Properties predicted by machine learning for materials that may not exist

Sc$_{6}$Pd$_{5}$ (110) in Cmmm | ML-r2SCAN | O adsorption energy (r2SCAN): -3.3 eV
Au$_{2}$Bi/SiGe (100) | ML-r²SCAN with HSE06 band edges (remark: this method failed a lab check) | electron Schottky barrier: 0.8 eV